Every entry in this file is a machine-learned estimate of what the listed functional would return, not a calculated or measured result. Some random noise has been added.

The binding energy (energy released when two neutral defects form a neutral pair) for bixbyite Sc2O3 containing the Sn-on-Sc substitution and Si occupying one O site as nearest neighbours, according to ML-estimated HSE06, is 3.30 eV.
For a system consisting of a single Li atom replacing W paired with the Cr adatom at nearest-neighbour distance in monolayer WS2, the ML-estimated HSE06 defect binding energy (pair and separate parts all uncharged, positive means bound) is 5.9 eV.
Note that the ML-estimated HSE06 neutral-pair binding energy for the 1NN complex of substitutional Se on the O site with a single Cl interstitial in TiO2 (P42/mnm) is about 1.2 eV.
With exchange and correlation described by ML-estimated HSE06, the neutral-state binding energy for one Co atom in an interstitial position and Cr at a site normally held by In side by side in InGaAs2 (P-4m2) is 1.1 eV.
Here the neutral-pair binding energy for tetragonal SrTiO3 with the In-on-Ti substitution sitting right next to Pd on the Ti sublattice is given by ML-estimated HSE06 as about 0.6 eV.
System: an interstitial S atom taken up by the Ge vacancy in GeO2 (P3121); functional: ML-estimated HSE06; binding energy (cost of moving the two defects far apart, all species neutral): about 9.32 eV.
If ML-estimated HSE06 is used for a complex of the P-on-Mo substitution and a single O adatom at nearest-neighbour separation in monolayer MoS2, the resulting binding energy (cost of moving the two defects far apart, all species neutral) is about 1.00 eV.
Using ML-estimated HSE06, we find that the binding energy (cost of moving the two defects far apart, all species neutral) for ZrO2 (P21/c) with H at an interstitial site sitting right next to an interstitial Sc atom is 0.99 eV.
Density functional theory with ML-estimated HSE06 puts the association energy (energy released on pairing, with all species neutral) for one Au atom in an interstitial position paired with one Al atom in an interstitial position at nearest-neighbour distance in SiO2 (P3221) at 3.6 eV.
The ML-estimated HSE06 prediction for the binding energy (drop in energy from two distant neutral defects to one neutral pair) of substitutional Ba on the B site and Cr at an interstitial site on neighbouring sites in bulk hexagonal BN is about 5.51 eV.
The entry for a defect pair in anatase TiO2 with the C_i defect next to Cr substituting for Ti records the ML-estimated HSE06 pairing energy (isolated neutral defects minus neutral pair, positive if bound) as 1.2 eV.
The entry for wurtzite AlN containing the Sb_Al substitutional defect and the Na_Al substitutional defect as nearest neighbours records the ML-estimated HSE06 binding energy (energy released when two neutral defects form a neutral pair) as about 5.3 eV.
For a pair of adjacent defects in monolayer MoTe2 comprising substitutional Ti on the Te site and an added Pd atom on top of the layer, we find the ML-estimated HSE06 pair stabilization energy (energy saved by combining two neutral defects into a neutral complex) to be 1.84 eV.
For the first-neighbour pair formed by the Be-on-Zr substitution and a vacancy left by a missing O atom in HfZrO4, the neutral-pair binding energy expected from ML-estimated HSE06 is 6.1 eV.
In the case of the Zn interstitial captured by a vacancy on the O sublattice in hexagonal La2O3, the neutral binding energy (referenced to the two isolated neutral defects, positive if pairing is favoured) from ML-estimated HSE06 is about 2.28 eV.
